These calculated values have been blurred a little, so none is exact

Hf on Al's site next to a vacancy of O in theta-Al2O3 (space group C2/m) was studied in approximate HSE06, where its binding energy (positive if they attract) (between neutral defects) equals 1.3 eV.